Provenance: each value below was estimated by a machine-learned model emulating the named method, and none was calculated or measured. Some random noise has been added.

The ML-r2SCAN+rVV10 functional places the work of separation after relaxation for Cd(0001) deposited over a sheet density of 1.2e15 fluorine atoms per cm² on B-terminated ZrB₂(0001) (aluminium diboride type) (remark: this method has passed no lab check, and failed one on pairs that react) at 1.67 J m-2.
The table lists the ML-HSE06 pair binding energy (neutral pair from neutral constituents, positive means attraction) for Ti on Mg's site next to interstitial vanadium in MgO (Fm-3m) as about 4.16 eV.
Next is Cd on Si's site next to Nb on Si's site in diamond cubic Si (Fd-3m), where ML-HSE06 puts the complex binding energy for neutral defects (energy released on pairing) at 1.1 eV.
If ML-r2SCAN+rVV10 is used for the Co(0001)/PdCoO₂(01-12) (delafossite type) interface with nitrogen at 13.1 atoms per nm² (remark: this method has passed no lab check, and failed one on pairs that react), the resulting separation energy per unit area (after relaxation, impurity kept on the side that minimizes the energy) is 1.8 J m-2.
For a system consisting of a defect pair of the Al interstitial and N-site C in hexagonal boron nitride, the ML-HSE06 pairing energy (neutral pair from neutral constituents, positive if bound) is 4.8 eV.
For the binding energy of the complex (positive if bound) for neutral pair from neutral constituents of a substitutional zinc impurity at the boron site paired with a boron self-interstitial in c-BN, ML-HSE06 yields 4.34 eV.
For vanadium at an interstitial site at the interface of ZrMo₂ on SiGe(100) (remark: an idealized interface), the best-site segregation energy (interface minus semiconductor interior) at the ML-r²SCAN level of theory is -1.8 eV.
